Rough figures, taken from calculations and perturbed at random

approximate r2SCAN run on ordered ferroelectric Hf0.5Zr0.5O2 [Pc], diffusion of interstitial He, net charge 0 finished: E_mig within the (0 1 0) plane = 1.42 eV
approximate r2SCAN run on TiO2 [P42/mnm], Ta migration by the vacancy mechanism, rutile, on Ti's site, paired with a vacancy of Ti, charge -3 finished: energy barrier for migration along [0 0 1] = 2.24 eV
approximate HSE06 run on monoclinic HfO2 [P21/c], C-Ca pair (C_O–Ca_Hf) finished: (-3/-4) defect level above the top of the valence band = 3.84 eV
approximate HSE06 run on baddeleyite (ZrO2), Ca-Mg pair (Ca_Zr–Mg_Zr) (remark: the host may rearrange around Ca_Zr–Mg_Zr(0); the host may rearrange around Ca_Zr(0); the host may rearrange around Mg_Zr(+2)) finished: E_bind for Fermi level at the host's own trapped hole's level (isolated defects minus complex) = 0.46 eV
approximate r2SCAN run on zinc-blende AlAs [F-43m], vacancy-assisted diffusion of substitutional Se on As sites, doubly negative finished: barrier to long-range migration in three dimensions = 2.91 eV
approximate HSE06 run on β-Ga2O3, C-Zr pair (C_O–Zr_Ga) finished: (+1/-1) defect level above the top of the valence band = 2.86 eV
approximate HSE06 run on low quartz (SiO2), oxygen–silicon divacancy (V_O–V_Si) (remark: v_O–v_Si(-2) may not be converged; v_O–v_Si(-4) may not be converged) finished: (-2/-4) defect level below the bottom of the conduction band = -0.26 eV
approximate HSE06 run on molybdenite (MoS2) [P63/mmc], P-vacancy pair (P_S–V_S) finished: E_bind for Fermi level at the valence band maximum (isolated defects minus complex) = 0.41 eV
approximate HSE06 run on 4H-SiC [P63mc], Cl on C's site next to Ti on Si's site finished: (+2/+1) defect level below the bottom of the conduction band = 1.13 eV
approximate HSE06 run on sapphire (Al2O3), C-Hf pair (C_Al–Hf_Al) (remark: C_Al–Hf_Al(0) has rearranged away from the named sites; C_Al–Hf_Al(-2) has rearranged away from the named sites) finished: (0/-2) defect level above the top of the valence band = 5.69 eV
approximate r2SCAN run on bixbyite Sc2O3 [Ia-3], diffusion of interstitial Zn, doubly positive finished: barrier to long-range migration in three dimensions = 0.78 eV
approximate HSE06 run on Si-I, B-S pair (B_Si–S_Si) finished: E_bind for Fermi level at the valence band maximum (isolated defects minus complex) = 0.42 eV
approximate HSE06 run on c-In2O3, C-W pair (C_O–W_In) (remark: the host may rearrange around C_O–W_In(+8); C_O–W_In(+8) may not be converged; C_O–W_In(+7) has rearranged away from the named sites; the host may rearrange around C_O–W_In(+7); C_O–W_In(+7) may not be converged; a level of C_O–W_In may be missing) finished: (+8/+7) defect level below the bottom of the conduction band = 2.64 eV
approximate HSE06 run on hexagonal La2O3 [P-3m1], O monovacancy (V_O) finished: (0/-2) defect level above the top of the valence band = 5.31 eV
approximate HSE06 run on ZnGaInO4 [P2/m], Hf-H pair (Hf_In–H_i), atomically ordered alloy finished: E_bind for neutral pair from neutral constituents (isolated defects minus complex) = 0.02 eV
approximate r2SCAN run on α-quartz GeO2 [P3121], vacancy-assisted diffusion of substitutional C on O sites, doubly negative finished: energy barrier for migration along [0 0 1] = 2.5 eV